Estimated by a model fitted to DFT

C2/m CuNbO3(110) on I41/amd ScVO4(101) by estimated r2SCAN+rVV10 -> work of separation 0.95 J/m²
I4/mcm tribarium silicate (001)/Pca21 hafnium oxide (100) stack by estimated r2SCAN+rVV10 -> work of separation 1.53 J/m²
Pm-3m TiTc(111)/Fm-3m yttrium dodecaboride (111) stack by estimated r2SCAN+rVV10 -> work of separation 5.26 J/m²
Immm Nb3B4(001)/Pm-3m Ti3AlC(110) stack by estimated r2SCAN+rVV10 -> work of separation 4.52 J/m²
P63/mmc boron nitride (0001)/Cmcm silver copper sulfide (001) stack by estimated r2SCAN+rVV10 -> work of separation 0.34 J/m²
Fm-3m neodymium monotelluride (100)/I-4 zinc indium telluride (100) stack by estimated r2SCAN+rVV10 (remark: this method failed a lab check: work of separation) -> work of separation 0.63 J/m²
Pm-3m nickel monoaluminide (111)/I4/mcm barium ditelluride (112) stack by estimated r2SCAN+rVV10 (remark: this method failed a lab check: work of separation) -> work of separation 1.39 J/m²
palladium(111)/ruthenium diboride-type osmium diboride (110) by estimated r2SCAN+rVV10 (remark: this method has passed no lab check, and failed one on pairs that react) -> work of separation 3.91 J/m²
Pm-3m ScRh3(110) on P63/mmc Sr(0001) by estimated r2SCAN+rVV10 -> work of separation 2.81 J/m²
P-6m2 tantalum nitride (10-10)/Pm-3m YPd3(100) stack by estimated r2SCAN+rVV10 -> work of separation 2.84 J/m²
Fm-3m Co(100) on P-3m1 HfTe2(0001) by estimated r2SCAN+rVV10 -> work of separation 1 J/m²
Fm-3m titanium carbide (100)/P-3m1 BaMg2P2(10-11) stack by estimated r2SCAN+rVV10 (remark: this method failed a lab check: work of separation) -> work of separation 0.71 J/m²